Estimates for ideal, clean interfaces

crystal & theory & remark & separation work [J m-2] \\
\hline
Pm-3m FeNi3(110) on Pna21 CdP2(010) & surrogate r2SCAN+rVV10 & this method failed a lab check: work of separation & 2.34 \\
orthorhombic Ru$_5$Si$_3$(110) grown on orthorhombic Rb$_2$PtS$_2$(011) & surrogate r2SCAN+rVV10 & this method failed a lab check: work of separation & 0.88 \\
R-3m MgAl2Se4(0001) on R-3 MnTiO3(0001) & surrogate r2SCAN+rVV10 & - & 0.38 \\
cubic V$_3$Ge(111) grown on tetragonal HfH$_2$(101) & surrogate r2SCAN+rVV10 & - & 3.18 \\
tetragonal SnO(001) grown on scheelite-type CaWO$_4$(001) & surrogate r2SCAN+rVV10 & - & 0.45 \\
tetragonal Mo$_5$Si$_3$(100) grown on TiSi$_2$(010) (Cmcm) & surrogate r2SCAN+rVV10 & - & 4.91 \\
monoclinic NbAs$_2$(20$\bar{1}$) grown on Chevrel-phase Mo$_3$Te$_4$(11$\bar{2}$0) & surrogate r2SCAN+rVV10 & - & 0.62 \\
body-centered cubic Mo(110) grown on orthorhombic LiC(011) & surrogate r2SCAN+rVV10 & this method failed a lab check: work of separation & 2.09 \\